Estimates for ideal, clean interfaces

estimated r2SCAN+rVV10 predicts that the cubic BaNbO3(110)/monoclinic TaAs2(20-1) interface has a work of separation of 1.2 J/m².
estimated r2SCAN+rVV10 predicts that Cmcm ScSi(001) on I4/mcm Mo5Si3(100) has a work of separation of 3.18 J/m².
estimated r2SCAN+rVV10 gives Pd(111) on InTaO4(010) (wolframite structure) (remark: this method failed a lab check: a work of adhesion's change between two substrates) a work of separation of 1.42 J/m².
estimated r2SCAN+rVV10 gives the W(100) (Pm-3n)/cubic Fe(110) interface a work of separation of 5.25 J/m².
estimated r2SCAN+rVV10 predicts that the cubic ScB12(100)/tetragonal WSi2(001) interface has a work of separation of 3.42 J/m².
estimated r2SCAN+rVV10 predicts that the cubic HfRu(111)/hexagonal Sm(0001) interface has a work of separation of 3.76 J/m².
estimated r2SCAN+rVV10 gives the tetragonal Cu2HgSiTe4(001)/trigonal TiS2(0001) interface a work of separation of 0.44 J/m².
estimated r2SCAN+rVV10 gives the rhombohedral LiPb(11-20)/cubic TiC(100) interface a work of separation of 1.26 J/m².
estimated r2SCAN+rVV10 gives the cubic LaH2(111)/cubic SrF2(111) interface (remark: this method failed a lab check: work of separation) a work of separation of 0.98 J/m².
estimated r2SCAN+rVV10 predicts that the W(110) (Im-3m)/orthorhombic PdGe(101) interface has a work of separation of 3.73 J/m².
estimated r2SCAN+rVV10 predicts that YPO4(100) covered by CuZn(110) (remark: this method failed a lab check: a work of adhesion's change between two substrates) has a work of separation of 0.63 J/m².
estimated r2SCAN+rVV10 gives the tetragonal Ta2Se(001)/rhombohedral AlF3(10-14) interface (remark: this method failed a lab check: work of separation) a work of separation of 0.34 J/m².
estimated r2SCAN+rVV10 gives Cu(111) on NbC(110) (rock salt structure) (remark: this method has passed no lab check, and failed one on pairs that react) a work of separation of 3.38 J/m².
estimated r2SCAN+rVV10 gives the orthorhombic CrB(111)/InSe(0001) (P6_3/mmc) interface (remark: this method failed a lab check: work of separation) a work of separation of 0.64 J/m².
estimated r2SCAN+rVV10 predicts that the monoclinic YNbO4(010)/orthorhombic GeF2(100) interface has a work of separation of 0.67 J/m².
estimated r2SCAN+rVV10 predicts that the orthorhombic ZrSi(010)/cubic Co2MnSn(100) interface has a work of separation of 3.99 J/m².